All values below are estimates from a machine-learned model of what the named method would give, not calculations or measurements. Some random noise has been added.

The work of separation that surrogate r2SCAN+rVV10 assigns to Hf-ended HfB2(0001) (aluminium diboride structure) covered first with 9.8 C atoms per square nanometre and then with Sb(0001) (remark: this method has passed no lab check, and failed one on pairs that react) is 1.02 J/m2.
We consider the 1NN complex of the Bi-on-O substitution with a single H interstitial in La2O3, for which the surrogate HSE06 defect binding energy (pair and separate parts all uncharged, positive means bound) is about 3.3 eV.
The entry for the BV cluster in germanium with one W atom in an interstitial position attached (remark: all defects neutral) records the surrogate HSE06 stepwise interstitial binding energy as about 4.50 eV.
In the case of the complex formed when interstitial Nb joins a complex of one vacancy and four P on adjoining lattice sites in Si (Fd-3m) (remark: all defects neutral), the interstitial trapping energy from surrogate HSE06 is 1.49 eV.
In this work, the segregation energy (minimum dopant energy over interface sites minus its energy within the semiconductor) for the amorphous Al0.5Ca0.5O0.91N0.23/Si3Ge(001) interface with P at a site normally held by Si (remark: an idealized interface; a learned potential made the glass) at the surrogate r2SCAN level is -0.7 eV.
Entry for ZrO2-ended cubic perovskite-type BaZrO3(001) covered first with Mg at an areal density of 6.8 nm^-2 and then with TiAl(101) (remark: not checked against measurements): surrogate r2SCAN relaxed film-substrate work of separation = about 1.19 J/m².
Result for a pair of adjacent defects in SiGe, ordered as zinc blende (the real alloy is random) comprising the Br-on-Si substitution and Mg substituting for Si (remark: all defects neutral), surrogate HSE06 level, defect-defect binding energy: 1.68 eV.
Modelling one Ag atom in an interstitial position at the junction of TaAl3 and Si(001) (remark: an idealized interface) with surrogate r2SCAN, one finds that the interface segregation energy is -1.03 eV.
Note on the nearest-neighbour pair of Fe at an interstitial site and Re at a site normally held by Si in silicon: pair binding energy (energy of the isolated neutral defects minus that of the neutral pair) with surrogate HSE06 is 1.6 eV.
For W at an interstitial site next to the Sb_O substitutional defect in CeO2 (Fm-3m), the neutral complex binding energy at the surrogate HSE06 level of theory is 1.47 eV.
At the surrogate r2SCAN level, the best-site segregation energy for the Bi-on-Si substitution sitting between the V3Pd film and the Si(111) surface (remark: an idealized interface) is -1.84 eV.
The predicted segregation energy (negative when the best interface site is more stable than a site inside the semiconductor) for an interstitial H atom at the boundary between Si(001) and a film of amorphous Y2O3 (remark: an idealized interface; a learned potential made the glass), using surrogate r2SCAN, is -0.40 eV.
Using surrogate r2SCAN, we find that the work of separation for W(110) on Y2SiO5(-111) (X2 oxyorthosilicate structure) with Cl at a dose of 4.0e14 cm^-2 where the two meet (remark: not checked against measurements) is 0.2 J/m2.
Evaluating the separation energy per unit area (after relaxation, impurity kept on the side that minimizes the energy) for a film of Au(111) on MgWO4(010) (wolframite structure) with 10.2 atoms of F per square nanometre at the interface (remark: this method failed a lab check: a work of adhesion's change between two substrates) with surrogate r2SCAN+rVV10 gives 1.2 J/m2.
